A fitted model's guesses for possibly hypothetical materials:

Q: What does ML-r²SCAN give for NiGe₃P₄ in I-42m, #121?
A: The bulk modulus is 93 GPa.

Task: estimate the ML-r²SCAN result for MnCu₈ in P2/c, #13.
Answer: bulk modulus 151 GPa

Task: estimate the ML-r²SCAN+rVV10 result for Mo₂Se₃S₄ in C2, #5.
Answer: bulk modulus 32.9 GPa

Q: What does ML-r²SCAN+U give for Li₆Mn₉Ir₇O₃₂ in R-3m, #166?
A: The bulk modulus is 140 GPa.

Task: estimate the ML-r²SCAN+rVV10 result for Al₂SeS₅ in P1, #1.
Answer: bulk modulus 20.5 GPa

Task: estimate the ML-r²SCAN+U result for Ca₃Fe₂BiSb₃O₁₅ in Cmce, #64.
Answer: bulk modulus 149 GPa

Q: What does ML-r²SCAN+rVV10 give for C₁₂H₁₁NO₃ in Imm2, #44?
A: The bulk modulus is 14.2 GPa.

Q: What does ML-r²SCAN give for K4Cr2O8·3H2O in Fdd2?
A: The bulk modulus is 25.8 GPa.

Task: estimate the ML-r²SCAN result for Sr2Lu3GeSbC2 in P63/mmc.
Answer: bulk modulus 69 GPa

Q: What does ML-r²SCAN+U give for Ca₂LaMn₂O₇ in I4mm, #107?
A: The bulk modulus is 163 GPa.

Q: What does ML-r²SCAN give for MnBe₂In₄Pb₂ in C2/m, #12?
A: The bulk modulus is 46.2 GPa.

Q: What does ML-PBEsol give for ZrTi₂C in F-43m, #216?
A: The bulk modulus is 137 GPa.

Q: What does ML-r²SCAN+rVV10 give for CdAs2O6 in P321?
A: The bulk modulus is 182 GPa.

Task: estimate the ML-r²SCAN result for Ca₆Nb₆Cu₂AgO₂₄ in P-1, #2.
Answer: bulk modulus 135 GPa

Q: What does ML-r²SCAN give for Zr₄ZnSi₇ in I-4m2, #119?
A: The bulk modulus is 129 GPa.

Q: What does ML-r²SCAN give for Sc2SnSe in I4mm?
A: The bulk modulus is 72 GPa.

Q: What does ML-r²SCAN give for TiPtZnGa in F-43m, #216?
A: The bulk modulus is 161 GPa.

Task: estimate the ML-r²SCAN result for Y₂RhAl₂ in C2/m, #12.
Answer: bulk modulus 81 GPa

Q: What does ML-r²SCAN give for Sc₁₇Mo₃TcO₃₆ in P1, #1?
A: The bulk modulus is 186 GPa.

Q: What does ML-r²SCAN give for Fe6NiMn5 in Immm?
A: The bulk modulus is 133 GPa.

Task: estimate the ML-r²SCAN result for Sc₂Zr₆N₇ in Fm-3m, #225.
Answer: bulk modulus 226 GPa

Task: estimate the ML-r²SCAN+rVV10 result for ScBiSeS2 in P21/m.
Answer: bulk modulus 38.1 GPa

Q: What does ML-LDA give for Ta4Pd2C3 in P-3m1?
A: The bulk modulus is 273 GPa.

Q: What does ML-r²SCAN give for BaSrSi₃As₃Pd₂ in P3m1, #156?
A: The bulk modulus is 72 GPa.